Task: estimate the ML-r²SCAN result for TaYSrBaO6 (P42/n, no. 86).
Answer: effective mass of electrons 0.75 mₑ

Q: What does ML-r2SCAN, without spin-orbit coupling, over all directions give for Sr2OF2 (Ibam)?
A: The effective mass of electrons is 0.51 mₑ.